Rough figures, taken from calculations and perturbed at random

## alpha-alumina, nearest-neighbor Y<sub>Al</sub>–Va<sub>O</sub> pair
approximate DFT-HSE06 results
ε(2+/+) − E<sub>v</sub>: 3.26 eV

## low quartz (silica), nearest-neighbor As<sub>Si</sub>–F<sub>i</sub> pair
approximate DFT-HSE06 results
remark: the host may rearrange around As_Si–F_i(-2)
ε(0/2−) − E<sub>v</sub>: 5.89 eV

## diamond cubic Si [Fd-3m], Bi on Si's site next to interstitial C
approximate DFT-HSE06 results
remark: at or just beyond a band edge in HSE06
ε(2+/+) − E<sub>v</sub>: 0.28 eV

## wurtzite GaN [P63mc], Li on Ga's site next to O on N's site
approximate DFT-HSE06 results
ε(+/0) − E<sub>v</sub>: 0.48 eV

## monoclinic gallium oxide, nearest-neighbor In<sub>Ga</sub>–Va<sub>Ga</sub> pair
approximate DFT-HSE06 results
remark: In_Ga–v_Ga(-3) may not be converged; In_Ga–v_Ga can rearrange into a lower defect
ε(2−/3−) − E<sub>v</sub>: 1.82 eV

## gallium phosphide (GaP), nearest-neighbor Mg<sub>Ga</sub>–O<sub>P</sub> pair
approximate DFT-HSE06 results
acceptor ionization energy (0/−): 1.77 eV

## Si2N2O [Cmc21], vacancy of O next to a vacancy of O
approximate DFT-HSE06 results
remark: v_O–v_O(+4) may not be converged
ε(4+/2+) − E<sub>v</sub>: 0.5 eV

## 4H-silicon carbide [P6<sub>3</sub>mc], nearest-neighbor As<sub>Si</sub>–Sc<sub>Si</sub> pair
approximate DFT-HSE06 results
ε(+/0) − E<sub>v</sub>: 0.15 eV